Machine-learning estimates, not calculations

1. HfO2 [Pca2_1], W dopant on a Hf site adjacent to a Na dopant on a Hf site: ML-estimated HSE06 binding energy (positive if they attract) (Na_Hf(-3) + W_Hf(-1) → Na_Hf–W_Hf(-4)) -0.3 eV